Neural-network predictions for real and hypothetical materials

crystal & symmetry & system & functional & ionization energy [eV] \\
\hline
PbHfO3 & I4/m & (110) surface, from the bulk band edges & ML-r²SCAN+U & 5.2 \\
rhombohedral CsNaLiSb (cesium sodium lithium antimonide) & R-3m, No. 166 & (01-18) slab, from the bulk band edges & ML-r²SCAN+rVV10 & 2.9 \\
hexagonal SrP (strontium phosphide) & P-62m, No. 189 & (11-21) slab, from the bulk band edges & ML-r²SCAN+rVV10 & 3.0 \\
monoclinic Ba$_{2}$Sc$_{2}$O$_{5}$ (barium scandium oxide) & C2/c, No. 15 & (001) slab, from the bulk band edges & ML-r2SCAN meta-GGA & 4.6 \\
Na2ZrNb2ZnO9 & P21 & (10-2) surface, from the bulk band edges & ML-HSE06 hybrid DFT & 7.5 \\
Ba2Sr2SeSO2 & P4/nmm & (001) surface, from the bulk band edges & ML-HSE06 hybrid DFT & 4.5 \\
(100)-oriented monoclinic Ba2 O8 Si3 surface & P2$_{1}$, No. 4 & from the bulk band edges & ML-r2SCAN meta-GGA & 6.5 \\
(100)-oriented monoclinic Ag1 In1 O8 Te2 surface & P2/c, No. 13 & from the bulk band edges & ML-r2SCAN meta-GGA & 5.8 \\
(001)-oriented orthorhombic perovskite BaHfS$_{3}$ surface & - & from the bulk band edges & ML-HSE06 hybrid DFT & 6.6 \\
(001)-oriented monoclinic H1 I1 O6 Ra2 surface & Cm, No. 8 & from the bulk band edges & ML-r2SCAN meta-GGA & 4.9 \\
monoclinic Cd$_{14}$SnSe$_{16}$ (cadmium tin selenide) & Cm, No. 8 & (100) slab, from the bulk band edges & ML-r²SCAN+rVV10 & 5.8 \\
CaGeB2O6 & C2/c & (10-1) surface, from the bulk band edges & ML-r2SCAN meta-GGA & 7.7 \\
KHF2 & Pnnm & (010) surface, from the bulk band edges & ML-HSE06 hybrid DFT & 9.3 \\
(11-1)-oriented triclinic As2 Pt3 Se8 surface & P-1, No. 2 & from the bulk band edges & ML-r2SCAN meta-GGA & 5.5 \\
(001)-oriented tetragonal At4 Cs1 Rb2 Tl1 surface & P4/mmm, No. 123 & from the bulk band edges & ML-r2SCAN meta-GGA & 4.7 \\
(100)-oriented monoclinic LiOH·4H$_{2}$O surface & P2$_{1}$/c, No. 14 & from the bulk band edges & ML-HSE06 hybrid DFT & 6.8 \\